Machine-learning estimates, not calculations

With ML-estimated r²SCAN+rVV10, we obtain for Fm-3m LuS(100) on Im-3m Ir3Ge7(100) an interface separation energy of 2 J/m².
Calculations on MnIr (112) [P4/mmm] grown on AgCuS (010) [Cmcm] with ML-estimated r²SCAN+rVV10 (remark: this method failed a lab check: work of separation) yield an interface separation energy of 2.5 J/m².
With ML-estimated r²SCAN+rVV10, we obtain for P-6m2 WC(10-11) on P-3m1 MgAl2C2(10-11) (remark: this method failed a lab check: work of separation) an interface separation energy of 2.3 J/m².
With ML-estimated r²SCAN+rVV10, we obtain for P-6m2 MoP(0001) on Pm-3m YB6(111) an interface separation energy of 3.9 J/m².
With ML-estimated r²SCAN+rVV10, we obtain for IrO2 (100) [P42/mnm] grown on Li3Sb (100) [Fm-3m] (remark: this method failed a lab check: work of separation) an interface separation energy of 3.1 J/m².
With ML-estimated r²SCAN+rVV10, we obtain for Li (110) [Im-3m] grown on Mg2PN3 (100) [Cmc21] (remark: this method failed a lab check: work of separation) an interface separation energy of 1.2 J/m².
With ML-estimated r²SCAN+rVV10, we obtain for FePt (100) [P4/mmm] grown on SrBi2Ta2O9 (100) [Cmc21] (remark: this method failed a lab check: work of separation) an interface separation energy of 2.3 J/m².
Calculations on Ti2N (110) [P42/mnm] grown on CuBSe2 (101) [I-42d] with ML-estimated r²SCAN+rVV10 (remark: this method failed a lab check: work of separation) yield an interface separation energy of 3.1 J/m².
With ML-estimated r²SCAN+rVV10, we obtain for Pca21 HfO2(100) on F-43m BeSe(100) an interface separation energy of 1.9 J/m².
Calculations on HfH2 (112) [I4/mmm] grown on SrCaGe (001) [Pnma] with ML-estimated r²SCAN+rVV10 (remark: this method failed a lab check: work of separation) yield an interface separation energy of 1.5 J/m².
Calculations on Mo3Ge (110) [Pm-3n] grown on PbS (100) [Fm-3m] with ML-estimated r²SCAN+rVV10 (remark: this method failed a lab check: work of separation) yield an interface separation energy of 2.5 J/m².
Calculations on Cu2HgSiTe4 (001) [I-42m] grown on AgInS2 (101) [I-42d] with ML-estimated r²SCAN+rVV10 yield an interface separation energy of 0.5 J/m².
With ML-estimated r²SCAN+rVV10, we obtain for MnPt (001) [P4/mmm] grown on K2SiF6 (111) [Fm-3m] (remark: this method failed a lab check: work of separation) an interface separation energy of 0.3 J/m².
With ML-estimated r²SCAN+rVV10, we obtain for Pm-3m YB6(110) on I-42d CuGaSe2(101) (remark: this method failed a lab check: work of separation) an interface separation energy of 1.5 J/m².
Calculations on BaPd (010) [Cmcm] grown on NiB (010) [Cmcm] with ML-estimated r²SCAN+rVV10 yield an interface separation energy of 1.4 J/m².
Calculations on F-43m GaAs(110) on Fm-3m K2O(111) with ML-estimated r²SCAN+rVV10 yield an interface separation energy of 0.3 J/m².
Calculations on Al4CO4 (110) [Cmc21] grown on MgWO4 (010) [P2/c] with ML-estimated r²SCAN+rVV10 yield an interface separation energy of 1.4 J/m².
With ML-estimated r²SCAN+rVV10, we obtain for Zn(0001) on PbO(001) (litharge structure) (remark: this method failed a lab check: a work of adhesion's change between two substrates) a work of interfacial separation per unit area of 0.3 J/m².
Calculations on CaGeN2 (110) [I-42d] grown on Pr2O2S (0001) [P-3m1] with ML-estimated r²SCAN+rVV10 yield an interface separation energy of 1.4 J/m².
With ML-estimated r²SCAN+rVV10, we obtain for ScNi2 (110) [Fd-3m] grown on YZn (110) [Pm-3m] an interface separation energy of 3.3 J/m².
With ML-estimated r²SCAN+rVV10, we obtain for Fm-3m LiH(100) on P42/mnm GeO2(100) an interface separation energy of 0.8 J/m².
With ML-estimated r²SCAN+rVV10, we obtain for Pd3Sn (100) [Pm-3m] grown on Ni3Sn4 (100) [C2/m] an interface separation energy of 3.3 J/m².
Calculations on TaN (11-20) [P-62m] grown on ThRh3 (100) [Pm-3m] with ML-estimated r²SCAN+rVV10 yield an interface separation energy of 3.4 J/m².
With ML-estimated r²SCAN+rVV10, we obtain for Y4C5 (010) [Pbam] grown on InGaN2 (010) [Pmc21] [wurtzite (10-10)] (remark: this method failed a lab check: work of separation) an interface separation energy of 2.3 J/m².
With ML-estimated r²SCAN+rVV10, we obtain for CuZn (110) deposited on NaTaO3 (010) (orthorhombic perovskite type) (remark: this method failed a lab check: a work of adhesion's change between two substrates) a work of interfacial separation per unit area of 0.6 J/m².
Calculations on SrHg (111) [Pm-3m] grown on TaIr3 (111) [Pm-3m] with ML-estimated r²SCAN+rVV10 yield an interface separation energy of 2.6 J/m².
With ML-estimated r²SCAN+rVV10, we obtain for Fm-3m VN(100) on P4mm PbTiO3(210) (remark: this method failed a lab check: work of separation) an interface separation energy of 1.4 J/m².
With ML-estimated r²SCAN+rVV10, we obtain for TaB2 (0001) [P6/mmm] grown on HfN (100) [Fm-3m] an interface separation energy of 3.3 J/m².
With ML-estimated r²SCAN+rVV10, we obtain for TiRu (110) [Pm-3m] grown on Nb3Sn (110) [Pm-3n] an interface separation energy of 4.8 J/m².
With ML-estimated r²SCAN+rVV10, we obtain for Ga (001) [Cmce] grown on Mg2GeO4 (111) [Fd-3m] (remark: this method failed a lab check: work of separation) an interface separation energy of 1.6 J/m².
Calculations on HoRh (110) [Pm-3m] grown on BiOF (001) [P4/nmm] with ML-estimated r²SCAN+rVV10 (remark: this method failed a lab check: work of separation) yield an interface separation energy of 1.6 J/m².
Calculations on Au (001) deposited on GaN (10−10) (wurtzite type) with ML-estimated r²SCAN+rVV10 (remark: this method failed its lab check) yield a work of interfacial separation per unit area of 1.6 J/m².